* monolayer MoSSe (Se side down) on In(101): ML-r2SCAN+rVV10 W_ad (unrelaxed) 0.44 J/m^2